Estimated by a model fitted to DFT

- hexagonal InN(10-10) on top of orthorhombic AlInN2(100) [wurtzite (11-20)]: ML-estimated r2SCAN+rVV10 W_sep 2 J m⁻²
- CrB-type NiB(010) on top of orthorhombic Ag3Sn(001): ML-estimated r2SCAN+rVV10 W_sep 2.1 J m⁻²
- Rh(111) on Zr-ended Zr2SnC(0001) (211 MAX structure): ML-estimated r2SCAN+rVV10 (remark: this method has passed no lab check, and failed one on pairs that react) W_sep 5.4 J m⁻²
- L12 HfIr3(100) on top of tetragonal SnF4(001): ML-estimated r2SCAN+rVV10 (remark: this method failed a lab check: work of separation) W_sep 1.6 J m⁻²
- I-4 Zr3Te(110) on P-43m Cu3NbS4(110): ML-estimated r2SCAN+rVV10 (remark: this method failed a lab check: work of separation) W_sep 2.9 J m⁻²
- cubic TiW(110) [bcc (110)] on top of PbFCl-type BaHCl(001): ML-estimated r2SCAN+rVV10 (remark: this method failed a lab check: work of separation) W_sep 0.7 J m⁻²
- γ′-Cu3Al(001) on top of bcc Ra(110): ML-estimated r2SCAN+rVV10 W_sep 1.8 J m⁻²
- cubic RuAl(110) on top of antiperovskite Ti3InN(111): ML-estimated r2SCAN+rVV10 W_sep 4.5 J m⁻²
- I4/mmm TiAl3(101) on Fm-3m Ag(111): ML-estimated r2SCAN+rVV10 W_sep 2.5 J m⁻²
- TaN(10-11) [P-62m] on top of monoclinic TaON(100): ML-estimated r2SCAN+rVV10 (remark: this method failed a lab check: work of separation) W_sep 2.6 J m⁻²
- I41/amd YSi2(001) on P4/nmm ThOSe(001): ML-estimated r2SCAN+rVV10 (remark: this method failed a lab check: work of separation) W_sep 0.8 J m⁻²
- cubic ThN(100) on top of orthorhombic InS(100): ML-estimated r2SCAN+rVV10 (remark: this method failed a lab check: work of separation) W_sep 1.8 J m⁻²
- fcc Pt(111) on top of trigonal Ni2In3(0001): ML-estimated r2SCAN+rVV10 W_sep 3.2 J m⁻²
- Pm-3m HoTl(111) on P-4m2 CdZnTe2(001) [zincblende (100)]: ML-estimated r2SCAN+rVV10 (remark: this method failed a lab check: work of separation) W_sep 1.6 J m⁻²
- fcc Au(100) on top of orthorhombic Ca2SiO4(100): ML-estimated r2SCAN+rVV10 (remark: this method failed a lab check: work of separation) W_sep 0.7 J m⁻²
- δ-Ni2Si(100) on top of monoclinic PbTi3O7(100): ML-estimated r2SCAN+rVV10 (remark: this method failed a lab check: work of separation) W_sep 1.1 J m⁻²
- rhombohedral GaF3(0001) on top of rhombohedral CaCO3(0001): ML-estimated r2SCAN+rVV10 W_sep 1.5 J m⁻²
- fluorite-type HgF2(111) on top of orthorhombic Sr2PdO3(001): ML-estimated r2SCAN+rVV10 W_sep 1.2 J m⁻²
- tetragonal Hf3Ge2(111) on top of tetragonal Co2B(101): ML-estimated r2SCAN+rVV10 W_sep 4.3 J m⁻²
- cubic CoSi2(111) on top of tetragonal ZnF2(100): ML-estimated r2SCAN+rVV10 (remark: this method failed a lab check: work of separation) W_sep 0.6 J m⁻²
- P-62m Pt2Ge(10-10) on P21 Te2O5(10-1): ML-estimated r2SCAN+rVV10 (remark: this method failed a lab check: work of separation) W_sep 1.3 J m⁻²
- hexagonal PtSb(10-10) on top of hexagonal Hf(0001): ML-estimated r2SCAN+rVV10 W_sep 3.3 J m⁻²
- layered LiNbO2(0001) on top of orthorhombic BaMgF4(010): ML-estimated r2SCAN+rVV10 W_sep 0.7 J m⁻²
- D022 NbGa3(001) on top of tetragonal BaTe2(101): ML-estimated r2SCAN+rVV10 (remark: this method failed a lab check: work of separation) W_sep 1.3 J m⁻²
- cubic SrCl2(111) on top of wurtzite-derived Zn2PN3(100): ML-estimated r2SCAN+rVV10 W_sep 0.3 J m⁻²
- Ni(001)/Ti5Si3(10−10) stack: ML-estimated r2SCAN+rVV10 (remark: this method has passed no lab check, and failed one on pairs that react) W_sep 5.2 J m⁻²
- antifluorite Ir2P(110) on top of cubic Fe(110): ML-estimated r2SCAN+rVV10 W_sep 4.8 J m⁻²
- cubic LaPd3(100) on top of orthorhombic ZrGe2(001): ML-estimated r2SCAN+rVV10 W_sep 3.1 J m⁻²
- Fm-3m AgBr(110) on F-43m HfPdSn(110): ML-estimated r2SCAN+rVV10 W_sep 1.6 J m⁻²
- I4/mcm W5Si3(110) on P63/mmc Ru(10-10): ML-estimated r2SCAN+rVV10 W_sep 5.4 J m⁻²
- hexagonal Pr(0001) on top of trigonal SiO2(10-10): ML-estimated r2SCAN+rVV10 (remark: this method failed a lab check: work of separation) W_sep 3.1 J m⁻²
- P4/mmm MnPt(110) on Fm-3m SrO(100): ML-estimated r2SCAN+rVV10 (remark: this method failed a lab check: work of separation) W_sep 1.1 J m⁻²